| crystal | symmetry | theory | zero-point energy [meV per atom] |
|---|---|---|---|
| orthorhombic samarium tantalate | Pnnm | ML-r2SCAN meta-GGA | 65.5 |
| Ac2ZnZrO6 | P21/c | ML-r2SCAN meta-GGA | 51.4 |
| monoclinic BaSb2O4 | C2/m | ML-r²SCAN+rVV10 | 52.5 |
| orthorhombic Rb5Ac2TlBi4O17 | Pmma | ML-r2SCAN meta-GGA | 46.2 |
| C9H10Br3NO | P-1 | ML-r2SCAN meta-GGA | 198 |
| rhombohedral ZnIn4As4Se | R3m | ML-r²SCAN+rVV10 | 26.8 |
| tetragonal BaIrSn3 | I4mm | ML-r2SCAN meta-GGA | 19.9 |
| monoclinic ZnScO2(OH) | P21/c | ML-r2SCAN meta-GGA | 107 |
| cubic YbCu3Fe4O12 | Im-3 | ML-r²SCAN+U | 66.5 |
| tetragonal HfZr | I41md | ML-r2SCAN meta-GGA | 22.5 |
| Lu2ZrO5 | P21/c | ML-r2SCAN meta-GGA | 61.4 |
| trigonal SrNiPoO6 | P312 | ML-r²SCAN+U | 68.5 |